Learned estimates of DFT results for materials that may not exist (not simulated directly):

[ML-r²SCAN] Sc16Pt7Ge8 in P1, (21-1) surface: work function = 3.80 eV
[ML-r2SCAN+rVV10] Sr2CuZn2 in Cmcm, No. 63, (010)-oriented surface: work function = 2.48 eV